{"formula": "La₁₂InGa₅", "sg": "Immm", "xc": "ML-r2SCAN", "shear modulus of elasticity [GPa]": 18.3}